Calculated results with some random noise added

formula  symmetry  system  method  remark  result
monoclinic ZrO2  P21/c  Al_Zr-C_O pair  approximate HSE06  -  pair binding energy (Al_Zr(-1) + C_O(-2) → Al_Zr–C_O(-3)) -0.12 eV
wurtzite GaN  -  Ga interstitial and Mn on the Ga sublattice on neighbouring sites  approximate HSE06  Mn_Ga–Ga_i(+1) has rearranged away from the named sites; Mn_Ga–Ga_i(0) has rearranged away from the named sites; at or just beyond a band edge in HSE06  ε(+1/0) referenced to the valence band edge 3.06 eV
SnO2  P42/mnm  K atom at an interstitial site carrying total charge +1, rutile  approximate HSE06  -  long-range migration barrier (along [0 0 1]) 0.29 eV
Al2O3  R-3c  Sn in interstitial configuration, q = 0, corundum  approximate r2SCAN  In r2SCAN a form with the displaced host atom further from the guest, or the host further rearranged, lies up to 0.4 eV below the lowest compact form  activation energy for migration (in all three dimensions) 2.51 eV
c-Si  -  interstitial F next to a H_i interstitial  approximate HSE06  -  binding energy with pair and constituents neutral 1.55 eV
Hf0.5Zr0.5O2 in hafnia's polar orthorhombic form, with Hf and Zr in alternate (001) planes  -  Al-on-Hf substitution adjacent to Ti occupying one Hf site  approximate HSE06  Al_Hf–Ti_Hf can rearrange into a lower defect  binding energy (positive if they attract) (Fermi level at mid-gap) 0.3 eV
Ga2O3  -  N on interstitial sites, q = +1, β-phase, unpaired electrons: 2  approximate HSE06  If the spin changes on the way, to 0 unpaired electrons, the barrier in r2SCAN could be as low as 1.16 eV, or lower if opposite spins part; If the spin changes on the way, to 0 unpaired electrons, the barrier in HSE06 could be as low as 1.17 eV, or lower if opposite spins part; In r2SCAN, in the smaller cell, this record's own spin lies at only 1.11 eV at the highest saddle of the path with 0 unpaired electrons  diffusion barrier (along [0 1 0]) 2.63 eV
zinc-blende SiGe  -  substitutional As on the Si sublattice paired with a H_i interstitial, an ordered alloy  approximate HSE06  As_Si–H_i(0) can rearrange into a lower defect; As_Si–H_i can rearrange into a lower defect  binding energy with the Fermi level at mid-gap 0.49 eV
4H-SiC  -  C on Si's site next to Ge on Si's site  approximate HSE06  -  pair binding energy for a Fermi level at the conduction band's bottom 0.16 eV
C  Fd-3m  interstitial C and one Be atom in place of a host C atom side by side  approximate HSE06  Be_C–C_i(0) has rearranged away from the named sites  pair binding energy at total charge 0 6.35 eV
alpha-quartz SiO2  -  C_O-Li_i complex  approximate HSE06  -  0/-1 thermodynamic level below the CBM 3.54 eV
2H-WSe2  P63/mmc  complex of substitutional O on the Se sublattice and a H atom at an interstitial site  approximate HSE06  -  energy of the 0/-1 transition above the valence band top 1.9 eV
wurtzite AlN  -  H interstitial beside Li replacing an Al atom  approximate HSE06  -  +1/0 level, VBM-referenced 0.77 eV
GaSb  F-43m  vacancy-mediated iron diffusion, zinc-blende, on Ga's site, paired with a vacancy of Ga, charge -3, unpaired electrons: 5  approximate r2SCAN  -  migration barrier (in all three dimensions) 1.38 eV
h-BN  P63/mmc  nearest-neighbour configuration of the B vacancy and a single N atom replacing B  approximate HSE06  v_B can rearrange into a lower defect  binding energy (positive if they attract) (between neutral defects) 3.12 eV
ZnO  P63mc  Pt in interstitial configuration with charge +1, wurtzite, unpaired electrons: 1  approximate r2SCAN  -  hopping barrier for long-range diffusion (within the (0 0 1) plane) 0.81 eV